Task: estimate the ML-r2SCAN+rVV10 with HSE06 band edges result for a Bi self-interstitial in SrBi2Se4 in Cmcm (remark: further charges may be stable).
Answer: trap level E_t − E_v (+/0) 1.18 eV

Q: What does ML-r2SCAN with HSE06 band edges give for a Ni dopant on a Sn site in ZnSnN2 in I-42d (remark: further charges may be stable)?
A: The trap level E_t − E_v (+/0) is 0.64 eV.

Q: What does ML-r2SCAN+rVV10 with HSE06 band edges give for a Cl dopant on a S site in Bi2AsS2 in C2/m (remark: further charges may be stable)?
A: The trap level E_t − E_v (+/0) is 0.62 eV.

Q: What does ML-r2SCAN with HSE06 band edges give for Sb on Ge's site in Ba2Ge in Pnma (remark: further charges may be stable)?
A: The trap level E_t − E_v (+/0) is 0.31 eV.

Q: What does ML-hybrid DFT (HSE06) give for Br on O's site in Al2Mo3O12 in Pbcn (remark: further charges may be stable)?
A: The trap level E_t − E_v (+/0) is 3.61 eV.

Q: What does ML-r2SCAN with HSE06 band edges give for Ti on Al's site in Al2O3 in R-3c (remark: further charges may be stable)?
A: The trap level E_t − E_v (+/0) is 4.35 eV.

Task: estimate the ML-hybrid DFT (HSE06) result for the N vacancy in Cs2N2O4 in P21/c (remark: further charges may be stable).
Answer: trap level E_t − E_v (+/0) 1.27 eV

Task: estimate the ML-hybrid DFT (HSE06) result for O on N's site in C9H7AgN2 in P21 (remark: further charges may be stable).
Answer: trap level E_t − E_v (+/0) 2.04 eV